{"formula": "(0 0 1) BaNi2Te4 surface", "sg": "No. 11", "xc": "ML-r2SCAN+rVV10", "surface energy [J/m²]": 0.53}
{"formula": "TiZn3Sn2N6", "sg": "No. 1", "xc": "ML-HSE06", "predicted band gap [eV]": 2.40}